Estimates for ideal, clean interfaces

| compound | method | remark | ideal work of separation [J/m2] |
|---|---|---|---|
| ScAlN2(110) [wurtzite (10-10)] on RbLaS2(10-11) | ML-predicted r2SCAN+rVV10 | - | 0.98 |
| Cmcm SrSn(001) on R-3m RbNdO2(0001) | ML-predicted r2SCAN+rVV10 | this method failed a lab check: work of separation | 0.3 |
| Cmcm LaRh(010) on Pm-3m BaSnO3(100) | ML-predicted r2SCAN+rVV10 | this method failed a lab check: work of separation | 3.44 |
| Bi2In4S9(100) on SrZn2P2(10-11) | ML-predicted r2SCAN+rVV10 | - | 0.44 |
| TiSe2(0001) on TlSbTe2(11-20) | ML-predicted r2SCAN+rVV10 | this method failed a lab check: work of separation | 0.35 |
| HfB2(11-20) on TeO3(01-12) | ML-predicted r2SCAN+rVV10 | this method failed a lab check: work of separation | 5.45 |
| CoB(110) on Co2MnSn(100) | ML-predicted r2SCAN+rVV10 | - | 4.7 |
| Cmcm BaPd(010) on P-3m1 PtSe2(0001) | ML-predicted r2SCAN+rVV10 | - | 1.04 |
| AuSn(10-10) on SnTe(100) | ML-predicted r2SCAN+rVV10 | this method failed a lab check: work of separation | 0.76 |
| Fe(110) on NiB(111) | ML-predicted r2SCAN+rVV10 | - | 4.64 |
| MnTe(0001) on Sr2NBr(0001) | ML-predicted r2SCAN+rVV10 | - | 0.96 |
| HfS3(001) on RbBr(110) | ML-predicted r2SCAN+rVV10 | - | 0.26 |
| OsB2(210) covered by Al(001) | ML-predicted r2SCAN+rVV10 | this method has passed no lab check, and failed one on pairs that react | 2.74 |
| CuAl2(211) on Ag(110) | ML-predicted r2SCAN+rVV10 | - | 2.16 |
| MoB2(01-12) on GeSe(100) | ML-predicted r2SCAN+rVV10 | this method failed a lab check: work of separation | 1.57 |
| NaTmS2(10-14) on Sc2Te3(001) | ML-predicted r2SCAN+rVV10 | - | 0.56 |
| HfMo2(110) on rhombohedral Ga2O3(01-12) | ML-predicted r2SCAN+rVV10 | this method failed a lab check: work of separation | 3.2 |
| P21/m HfTe3(001) on Pbam Bi2Al4O9(010) | ML-predicted r2SCAN+rVV10 | this method failed a lab check: work of separation | 0.21 |
| Cmcm SrSn(001) on Ibam Ba2ZnAs2(010) | ML-predicted r2SCAN+rVV10 | this method failed a lab check: work of separation | 0.65 |
| FeRh(100) on MgCl2(0001) | ML-predicted r2SCAN+rVV10 | this method failed a lab check: work of separation | 0.47 |
| Ca(111) on HfC(110) (rock salt structure) | ML-predicted r2SCAN+rVV10 | this method has passed no lab check, and failed one on pairs that react | 2.98 |
| TiSb2(101) on TiSe(10-10) | ML-predicted r2SCAN+rVV10 | - | 1.11 |
| Nb3Au(100) on ScAs(100) | ML-predicted r2SCAN+rVV10 | - | 2.2 |
| YZn(110) on ZrTe(10-11) | ML-predicted r2SCAN+rVV10 | - | 2.05 |